Output of a DFT surrogate for known or invented materials

We ran ML-r²SCAN+rVV10 on amorphous Sb10In11Ge4Se75 (remark: a learned potential made the glass) and found that its modulus of elasticity is 19.4 GPa.